Crystal & Symmetry & Theory & Electronic contribution to the dielectric constant from r2SCAN \\
\hline
Al$_{3}$Cd$_{6}$NF$_{24}$ & C2/c & ML-r2SCAN & 2.3 \\